ML-DFT (r2SCAN) gives BaMnN3 (Cmcm) a shear modulus of 34.1 GPa.
ML-HSE06, on the structure from r²SCAN gives Ba5Ru2O10 (P63/mmc) a high-frequency dielectric constant of 4.51.
ML-DFT (r2SCAN) gives TaRu on InP(110) an interfacial energy of 0.32 J/m².
ML-r²SCAN+rVV10 gives the hexagonal NiSb(10-10)/tetragonal SrWO4(001) interface (remark: this method failed a lab check) a work of interfacial separation of 0.30 J/m².